Estimated by a model fitted to DFT

{"formula": "HfO2", "sg": "Pca21", "case": "first-neighbour pair formed by Be on the Hf sublattice and a single La atom replacing Hf", "xc": "surrogate HSE06", "remark": "shallow levels aren't counted", "E(+1/0) − E_VBM [eV]": 0.75}
{"formula": "4H-SiC", "case": "first-neighbour pair formed by substitutional In on the C site and Sr substituting for C", "xc": "ML-predicted HSE06", "binding energy (positive if they attract) (In_C(-1) + Sr_C(0) → In_C–Sr_C(-1)) [eV]": 1.35}